Machine-learning estimates (not first-principles results)

According to ML-r2SCAN+SOC, GeTaN3 [Pm-3m, cubic] has a r2SCAN gap with the coupling of 0.46 eV.